Calculated results with some random noise added

Formula	System	Functional	Binding energy in the neutral charge state [eV]
4H-SiC	nearest-neighbor pair of an O atom at an interstitial site and P on the C site	approximate HSE06	0.38